Surrogate-model predictions

## zircon-type ZrSiO4, Mo dopant on a Zr site adjacent to a Ca dopant on a Si site
surrogate HSE06 results
remark: shallow levels aren't counted
transition level ε(+/2+) measured from the VBM: 1 eV

## rutile GeO2 (P4_2/mnm, #136), interstitial vanadium adjacent to a Ca dopant on a Ge site
ML-predicted HSE06 results
remark: shallow levels aren't counted
transition level ε(0/+) measured from the VBM: 2.86 eV

## zinc-blende GaP (F-43m), Cl on P's site next to Zr on Ga's site
ML-predicted HSE06 results
remark: shallow levels aren't counted
transition level ε(-/0) measured from the VBM: 2.09 eV

## 3C-SiC (F-43m), Hf on C's site next to a vacancy of Si
surrogate HSE06 results
remark: shallow levels aren't counted
transition level ε(0/+) measured from the VBM: 1.14 eV

## diamond cubic Si (Fd-3m, #227), interstitial C adjacent to substitutional Ag
ML-predicted HSE06 results
remark: shallow levels aren't counted
transition level ε(0/+) measured from the VBM: 0.27 eV

## α-quartz SiO2, Sc dopant on a Si site adjacent to a N dopant on an O site
ML-predicted HSE06 results
remark: shallow levels aren't counted
transition level ε(2-/-) measured from the VBM: 5.22 eV

## monoclinic Ga2O3, interstitial Co adjacent to a Be dopant on a Ga site
ML-HSE06 results
remark: shallow levels aren't counted
transition level ε(+/2+) measured from the VBM: 0.61 eV

## zinc blende InP, Mg dopant on an In site adjacent to a Ga dopant on a P site
surrogate HSE06 results
remark: shallow levels aren't counted
transition level ε(-/0) measured from the VBM: 0.97 eV

## wurtzite BeO (P63mc), P on Be's site next to Y on Be's site
estimated HSE06 results
remark: shallow levels aren't counted
transition level ε(2+/4+) measured from the VBM: 2.54 eV

## monoclinic HfO2 (P21/c), Se on O's site next to interstitial H
ML-estimated HSE06 results
remark: shallow levels aren't counted
transition level ε(-/+) measured from the VBM: 4.04 eV

## C (Fd-3m), vacancy of C next to interstitial K
estimated HSE06 results
remark: shallow levels aren't counted
transition level ε(0/+) measured from the VBM: 0.91 eV

## CaF2 (Fm-3m, #225), F vacancy adjacent to a Sb dopant on a Ca site
ML-predicted HSE06 results
remark: shallow levels aren't counted
transition level ε(3-/2-) measured from the VBM: 9 eV

## anatase TiO2 (I4_1/amd, #141), Ta dopant on a Ti site adjacent to an Al dopant on a Ti site
estimated HSE06 results
remark: shallow levels aren't counted
transition level ε(0/+) measured from the VBM: 0.69 eV

## HfZrO4 (Pc), Li on Zr's site next to a vacancy of O, an ordered alloy
estimated HSE06 results
remark: shallow levels aren't counted
transition level ε(5-/3-) measured from the VBM: 5.55 eV

## C-type Sc2O3, Se dopant on an O site adjacent to a C dopant on a Sc site
surrogate HSE06 results
remark: shallow levels aren't counted
transition level ε(3-/-) measured from the VBM: 4.74 eV

## rock salt MgO, O vacancy adjacent to a Hf dopant on a Mg site
estimated HSE06 results
remark: shallow levels aren't counted
transition level ε(3+/4+) measured from the VBM: 1.61 eV

## monoclinic ZrO2 (P2_1/c, #14), interstitial Co adjacent to a Ba dopant on a Zr site
ML-HSE06 results
remark: shallow levels aren't counted
transition level ε(3-/2-) measured from the VBM: 5.11 eV

## hexagonal La2O3 (P-3m1, #164), interstitial Na adjacent to an O vacancy
ML-estimated HSE06 results
remark: shallow levels aren't counted
transition level ε(3-/2-) measured from the VBM: 5.3 eV

## sapphire (Al2O3), interstitial Mn adjacent to an As dopant on an O site
surrogate HSE06 results
remark: shallow levels aren't counted
transition level ε(+/2+) measured from the VBM: 2.97 eV

## alpha-GaN, Nb dopant on a Ga site adjacent to an Al dopant on a Ga site
estimated HSE06 results
remark: shallow levels aren't counted
transition level ε(0/+) measured from the VBM: 2.69 eV

## 2H-AlN, Sn dopant on an Al site adjacent to a Br dopant on a N site
surrogate HSE06 results
remark: shallow levels aren't counted
transition level ε(0/+) measured from the VBM: 4.73 eV

## cubic Y2O3 (Ia-3), interstitial Li next to interstitial Mn
estimated HSE06 results
remark: shallow levels aren't counted
transition level ε(4+/5+) measured from the VBM: 0.54 eV

## sinoite (Si2N2O), interstitial Cl adjacent to a Ti dopant on a Si site
ML-HSE06 results
remark: shallow levels aren't counted
transition level ε(3-/2-) measured from the VBM: 6.32 eV

## InGaZnO4 (P2/m), B on Zn's site next to La on In's site, an ordered alloy
ML-predicted HSE06 results
remark: shallow levels aren't counted
transition level ε(+/2+) measured from the VBM: 0.1 eV